Predictions of a model fitted to DFT for possibly hypothetical materials.

With ML-r²SCAN+rVV10, we obtain for amorphous H67La33 oxide (remark: a learned potential made the glass) a formation energy of -2.59 eV/atom.
With ML-r²SCAN+rVV10, we obtain for amorphous 92.4GeO2·6.1ZnO·1.5B2O3 (remark: a learned potential made the glass) a formation energy of -1.72 eV/atom.
Calculations on amorphous Ta87Ge13 oxide with ML-r²SCAN+rVV10 (remark: a learned potential made the glass) yield a formation energy of -2.88 eV/atom.
Calculations on amorphous Si65Hf31P4 oxide with ML-r²SCAN+rVV10 (remark: a learned potential made the glass) yield a formation energy of -3.13 eV/atom.
Calculations on Co68Zr26Cr6 metallic glass with ML-r2SCAN meta-GGA (remark: a learned potential made the glass) yield a formation energy of -0.01 eV/atom.
Calculations on amorphous 62.6SnO2·22SiO2·9.9Al2O3·5.5ZnO with ML-r²SCAN+rVV10 (remark: a learned potential made the glass) yield a formation energy of -2.19 eV/atom.
Calculations on amorphous 61.3In2O3·21GeO2·17.7MgO with ML-r²SCAN+rVV10 (remark: a learned potential made the glass) yield a formation energy of -1.88 eV/atom.
With ML-r²SCAN+rVV10, we obtain for amorphous 52.6Ga2O3·19.8In2O3·27.6SiO2 (remark: a learned potential made the glass) a formation energy of -2.12 eV/atom.
With ML-r²SCAN+rVV10, we obtain for amorphous Hf78H15B7 at 2.060 g/cm³ (remark: a learned potential made the glass) a formation energy of -0.05 eV/atom.
With ML-r²SCAN+rVV10, we obtain for amorphous Sn45In38Ge13Si4 oxide (remark: a learned potential made the glass) a formation energy of -1.81 eV/atom.
With ML-r²SCAN+rVV10, we obtain for a-Nb13Si77F10 (ρ = 2.475 g/cm³) (remark: a learned potential made the glass) a formation energy of -0.13 eV/atom.
Calculations on amorphous 28.7Al2O3·18.4Nb2O5·30.9GeO2·22.1TiO2 with ML-r²SCAN+rVV10 (remark: a learned potential made the glass) yield a formation energy of -2.79 eV/atom.
With ML-r2SCAN meta-GGA, we obtain for Co71Ga19B10 metallic glass (remark: a learned potential made the glass) a formation energy of 0.02 eV/atom.
Calculations on amorphous Ge58Al27Ti10Bi5 oxide with ML-r²SCAN+rVV10 (remark: a learned potential made the glass) yield a formation energy of -2.21 eV/atom.
Calculations on amorphous Fe75Si18B7 with ML-r2SCAN meta-GGA (remark: a learned potential made the glass) yield a formation energy of -0.05 eV/atom.
Calculations on a-Ge31B16P53 with ML-r2SCAN meta-GGA (remark: a learned potential made the glass) yield a formation energy of 0.02 eV/atom.
Calculations on a-In20Ge29Se51 with ML-r²SCAN+rVV10 (remark: a learned potential made the glass) yield a formation energy of -0.30 eV/atom.
With ML-r²SCAN+rVV10, we obtain for amorphous 74.6SiO2·13B2O3·12.4MgO (remark: a learned potential made the glass) a formation energy of -2.87 eV/atom.
With ML-r²SCAN+rVV10, we obtain for a-Hf0.57Al0.36La0.07O1.411N0.249 (remark: a learned potential made the glass) a formation energy of -3.24 eV/atom.
Calculations on a-Ta6B21P73 with ML-r2SCAN meta-GGA (remark: a learned potential made the glass) yield a formation energy of -0.11 eV/atom.
With ML-r²SCAN+rVV10, we obtain for Pb74Fe26 metallic glass (ρ = 2.467 g/cm³) (remark: a learned potential made the glass) a formation energy of 0.28 eV/atom.
With ML-r²SCAN+rVV10, we obtain for amorphous Sb24Te48Se28 (remark: a learned potential made the glass) a formation energy of -0.02 eV/atom.
Calculations on amorphous C82Nb18 at 2.062 g/cm³ with ML-r²SCAN+rVV10 (remark: a learned potential made the glass) yield a formation energy of 0.36 eV/atom.
With ML-r²SCAN+rVV10, we obtain for amorphous Si91N9 at 2.395 g/cm³ (remark: a learned potential made the glass) a formation energy of 0.12 eV/atom.